# Neural-network predictions for possibly hypothetical materials

## Be2OSe [I-42d, No. 122]
ML-r2SCAN results
ΔE_f: -1.74 eV atom⁻¹

## a-Te0.52Si0.43S0.05
ML-r2SCAN+D3 results
remark: a learned potential made the glass
energy of formation per atom: -0.02 eV atom⁻¹

## V4S3Ru [Pmmm, No. 47]
ML-r2SCAN results
ΔE_f: -0.85 eV atom⁻¹

## molybdenum niobium carbide Mo2NbC3 [Pnma, No. 62]
ML-r2SCAN results
resistivity ρ at 300 K: 60 uOhm cm

## Ra2MgH6 [P-3m1]
ML-r2SCAN+rVV10 results
bulk modulus: 37.2 GPa

## rubidium barium fluoride RbBaF3 [Pm-3m, No. 221], (100) facet, from the bulk band edges
ML-HSE06 results
E_vac − E_VBM: 7.25 eV

## a-Te0.72Ge0.16Sb0.12
ML-r2SCAN+rVV10 results
remark: a learned potential made the glass
ΔE_form: 0.06 eV atom⁻¹

## calcium cadmium fluoride CaCdF4 [I4_1/amd, No. 141]
ML-r2SCAN results
shear modulus G: 36.6 GPa